Machine-learning estimates:

| formula | space group | functional | result |
|---|---|---|---|
| AcB2C | R-3m | ML-DFT-r2SCAN | mean atomic volume 13.9 A^3/atom |
| calcium niobium vanadium oxide (CaNbVO6) | C2/m, no. 12 | ML-DFT-r2SCAN | net magnetization 0.000 μB per atom |